Estimates for ideal, clean interfaces

## I4/mmm Gd2BiO2(101) on P63/mmc Ti2AlC(0001)
estimated r²SCAN+rVV10 results
ideal work of separation (W_sep): 2.95 J/m²

## monoclinic TaSb2(20-1)/monoclinic HfSe3(001) interface
estimated r²SCAN+rVV10 results
remark: this method failed a lab check: work of separation
ideal work of separation (W_sep): 0.37 J/m²

## P63mc MoN(10-10) on F-43m NbFeSb(110)
estimated r²SCAN+rVV10 results
remark: this method failed a lab check: work of separation
ideal work of separation (W_sep): 2.97 J/m²

## Ce(001) in contact with WO3(−101)
estimated r²SCAN+rVV10 results
remark: this method failed a lab check: a work of adhesion's change between two substrates
separation work: 2.13 J/m²

## P63/mmc NiAs(10-11) on R-3m PtTe(0001)
estimated r²SCAN+rVV10 results
ideal work of separation (W_sep): 1.21 J/m²

## orthorhombic BaAg2(121)/fcc Cu(111) interface
estimated r²SCAN+rVV10 results
ideal work of separation (W_sep): 1.94 J/m²

## Pm-3m TbZn(110) on I4/mcm Ir3Si(001)
estimated r²SCAN+rVV10 results
ideal work of separation (W_sep): 4.46 J/m²

## cubic LaPd3(110)/α-Al(100) interface
estimated r²SCAN+rVV10 results
ideal work of separation (W_sep): 3.73 J/m²

## R-3m B(10-11) on F-43m InAs(110)
estimated r²SCAN+rVV10 results
ideal work of separation (W_sep): 1.76 J/m²

## cubic Ni3Ge(110)/orthorhombic ZrGe2(010) interface
estimated r²SCAN+rVV10 results
ideal work of separation (W_sep): 3.97 J/m²

## NaCl-type HoAs(100)/sillenite Bi12GeO20(110) interface
estimated r²SCAN+rVV10 results
remark: this method failed a lab check: work of separation
ideal work of separation (W_sep): 1.04 J/m²

## tetragonal Sn(110)/rock-salt KH(100) interface
estimated r²SCAN+rVV10 results
remark: this method failed a lab check: work of separation
ideal work of separation (W_sep): 0.38 J/m²